## monoclinic Sr3Np2ScNbO12 (C2/m)
ML-r²SCAN results
hole mass: 9 m_e

## (4-3-11) rhombohedral Y3Zn9Pd6Pt2 surface (R-3)
ML-r²SCAN results
surface energy: 1.3 J/m²

## hilgardite (Ca2B5O9Cl·H2O) (Cc), Ca-on-H antisite (Ca_H)
ML-HSE results
remark: further charges may be stable
transition level above valence band (0/-1): 5.4 eV

## trigonal NaScHf2S6 (P-31m)
ML-r²SCAN results
electron effective mass: 0.9 electron masses

## tetragonal RePt4 (I4_1md)
ML-r2SCAN, from the Fermi surface results
mean plasma frequency: 4.8 eV

## tetragonal Sr3Fe12Si11Sn4Mo3 (I4mm)
ML-r²SCAN results
bulk modulus: 81 GPa

## triclinic LiZnBeAlS4 (P1)
ML-HSE results
estimated band gap: 4.6 eV

## monoclinic ordered ZnTe0.5Se2.5 (P2_1)
ML-r2SCAN and r2SCAN+rVV10 results
static dielectric constant: 12

## hexagonal LaSiC6 (P6/mmm)
ML-r²SCAN results
formation energy: -0.1 eV per atom

## tetragonal MgBeO2 (I4_1/amd)
ML-HSE results
estimated band gap: 6.9 eV

## InP0.4375Sb0.5625/In0.375Al0.625As0.1875Sb0.8125 heterojunction (substrate: InAs(110))
ML-HSE06+SOC results
remark: this method failed a lab check
electron barrier from the first layer into the second: 0.7 eV

## rhombohedral Ga2Bi5IrO12 (R3)
ML-HSE results
formation energy: -1.2 eV per atom

## triclinic CdIn2Se13S (P-1)
ML-DD-r2SCANH with spin-orbit coupling results
estimated band gap: 1.8 eV

## MoIr on an InAs(100) substrate
ML-r2SCAN with HSE06 band edges results
remark: this method failed a lab check
electron barrier: -0.3 eV

## TaSb2(10-1) (C2/m) on a Lu2SiO5(11-1) (C2/c) substrate
ML-r2SCAN+rVV10 with HSE06 band edges results
remark: this method failed a lab check
electron barrier: 3.1 eV

## YScO3 (Pnma), interstitial Y, in the growth that favours it most
ML-r2SCAN with HSE06 band edges results
remark: further charges may be stable
formation energy with Fermi level in mid gap: 3.0 eV

## triclinic BaMgV2ZnSe8 (P-1)
ML-r²SCAN results
remark: without LO-TO splitting
highest zone-center phonon: 385 cm⁻¹

## rhombohedral Al3Si4C6 (R3m)
ML-r²SCAN results
estimated band gap: 0.0 eV

## Ru(0001) coating on LaGaO3(010)
ML-r2SCAN+rVV10 results
remark: this method failed a lab check
work of separation: 2.4 J/m²

## orthorhombic Ho3ZrN4 (Cmmm)
ML-r²SCAN results
plasma frequency: 4.9 eV

## Ba2FeNb4O9 (P4/mmm)
ML-r²SCAN results
bulk modulus: 184 GPa

## monoclinic SrAl2O4, neutral Sr vacancy (V_Sr), strontium chemical potential at its upper limit
ML-r²SCAN results
formation energy: 10.8 eV

## a-Hf-Si-Al-O-N (cation ratio Hf:Si:Al = 60:35:5, N/(N+O) = 0.43)
ML-r²SCAN results
remark: a learned potential made the glass
static dielectric constant: 16

## a-Mg-W-O-N (cation ratio Mg:W = 69:31, N/(N+O) = 0.51)
ML-r²SCAN results
remark: a learned potential made the glass
static dielectric constant: 14

## (20-21) hexagonal Hf2Ta2Ca3 surface (P6/mmm)
ML-r²SCAN results
adsorption energy of NH3 by r2SCAN: -1.0 eV

## Ho3Pa9Ir3Rh (Pnma)
ML-r²SCAN results
remark: 4f levels left out
estimated band gap: 0.0 eV

## rhombohedral Cs2Ra2SrO4 (R3m)
ML-r2SCAN+rVV10 results
formation energy: -2.2 eV per atom

## Rb2MgGeTe4 (C2/c), (30-1) surface
ML-r²SCAN results
surface energy: 0.2 J/m²

## (001) monoclinic PdRhTe surface (P2_1/m)
ML-r²SCAN results
work function: 4.5 eV

## orthorhombic MgZnBeO3 (Cmc2_1)
ML-DD-r2SCANH with spin-orbit coupling results
estimated band gap: 6.4 eV

## Pd3Hg (P63/mmc), (10-10) surface
ML-r²SCAN results
adsorption energy of H by r2SCAN: -0.5 eV

## monoclinic Cu3AgP8 (Pc), O substituting for P (O_P)
ML-r2SCAN with HSE06 band edges results
remark: further charges may be stable
transition level above valence band (+1/0): 0.9 eV